Estimated by a model fitted to DFT

Calculations on the Ni2Si(001)/MnPd(110) interface with estimated r2SCAN+rVV10 yield an interfacial work of separation of 3.48 J/m2.
With estimated r2SCAN+rVV10, we obtain for the Ti3AlC2(0001)/LaPt2(111) interface an interfacial work of separation of 3.59 J/m2.
Calculations on the TiN(100)/SrCl2(111) interface with estimated r2SCAN+rVV10 (remark: this method failed a lab check: work of separation) yield an interfacial work of separation of 0.32 J/m2.
With estimated r2SCAN+rVV10, we obtain for the Cd(10-10)/Fe3Al2Si4(021) interface an interfacial work of separation of 1.66 J/m2.
With estimated r2SCAN+rVV10, we obtain for the Mo5Si3(100)/BaHCl(001) interface (remark: this method failed a lab check: work of separation) an interfacial work of separation of 0.77 J/m2.
Calculations on the Ti3AlC(111)/KZnF3(110) interface with estimated r2SCAN+rVV10 (remark: this method failed a lab check: work of separation) yield an interfacial work of separation of 1.93 J/m2.
Calculations on Sr(001)/Ta2O5(100) (B-type pentoxide structure) with estimated r2SCAN+rVV10 (remark: this method failed a lab check: a work of adhesion's change between two substrates) yield an interfacial work of separation of 1.28 J/m2.
Calculations on P4/nmm ZrS(001) on P63mc GaN(10-10) with estimated r2SCAN+rVV10 (remark: this method failed a lab check: work of separation) yield an interfacial work of separation of 1.33 J/m2.